Machine-learning estimates, not calculations

crystal  functional  remark  work of separation [J/m²]
tetragonal W2B(211) on top of tetragonal Pt2Si(100)  ML-r2SCAN+rVV10  -  4.04
tetragonal Pd4Se(001) on top of cubic VTc(111)  ML-r2SCAN+rVV10  -  5
Ce(001) on TaN-ended TaN(11−21) (ε-TaN structure)  ML-r2SCAN+rVV10  this method has passed no lab check, and failed one on pairs that react  3.24
cubic K2Te(110) on top of hexagonal Al5C3N(0001)  ML-r2SCAN+rVV10  -  0.38
cubic YbHg(100) on top of orthorhombic HfSi(110)  ML-r2SCAN+rVV10  -  1.93
tetragonal Ni3P(100) on top of cubic CsF(100)  ML-r2SCAN+rVV10  this method failed a lab check: work of separation  0.62
Cu(001)–BaF2(111) interface  ML-r2SCAN+rVV10  this method failed a lab check: a work of adhesion's change between two substrates  0.52
cubic NdHg(111) on top of tetragonal WSi2(001)  ML-r2SCAN+rVV10  -  2.55